crystal & space group & method & G [GPa] \\
\hline
Sc4GeP2S & P-6m2 & ML-r2SCAN & 63 \\